Surrogate-model predictions

[ML-predicted r2SCAN+rVV10] PbS(100) on a RuSi(100) substrate: work of separation = 1.36 J/m²
[ML-predicted r2SCAN+rVV10] I4/mmm TiH2(101) on Fm-3m InTe(100): work of separation = 0.81 J/m²
[ML-predicted r2SCAN+rVV10] ZrN(100) on a Re(10-11) substrate: work of separation = 3.25 J/m²
[ML-predicted r2SCAN+rVV10] ZrW2(110) on a MgAu(100) substrate: work of separation = 3.49 J/m²
[ML-predicted r2SCAN+rVV10] KPrTe2(10-14) on a SrCl2(110) substrate: work of separation = 0.49 J/m²
[ML-predicted r2SCAN+rVV10] NaYS2(0001) on a GaAs(111)B substrate: work of separation = 0.79 J/m²
[ML-predicted r2SCAN+rVV10] Tc(10-10) on a Ba2ZnO3(001) substrate (remark: this method failed a lab check: work of separation): work of separation = 1.41 J/m²
[ML-predicted r2SCAN+rVV10] Imm2 Cu2SnTe3(010) on R32 Ni3Se2(10-11): work of separation = 0.48 J/m²
[ML-predicted r2SCAN+rVV10] TiRu(100) on a LaSb(100) substrate: work of separation = 2.55 J/m²
[ML-predicted r2SCAN+rVV10] Mg(0001) on an Ag2BaSnS4(010) substrate (remark: this method failed a lab check: work of separation): work of separation = 0.98 J/m²
[ML-predicted r2SCAN+rVV10] CuAu3(100) on an orthorhombic SrZrO3(010) substrate (remark: this method failed a lab check: work of separation): work of separation = 1.42 J/m²
[ML-predicted r2SCAN+rVV10] Fm-3m Ag(111) on I4/mmm ZrAl3(001): work of separation = 2.32 J/m²
[ML-predicted r2SCAN+rVV10] Fm-3m Yb(100) on I4/mmm Rb2HgO2(001) (remark: this method failed a lab check: work of separation): work of separation = 0.43 J/m²
[ML-predicted r2SCAN+rVV10] IrGe(001) on an YB2(10-10) substrate: work of separation = 3.78 J/m²
[ML-predicted r2SCAN+rVV10] YGe3(010) on a LaCuOSe(101) substrate (remark: this method failed a lab check: work of separation): work of separation = 1.64 J/m²
[ML-predicted r2SCAN+rVV10] In(001) on a Zr3Al3C5(0001) substrate: work of separation = 1.63 J/m²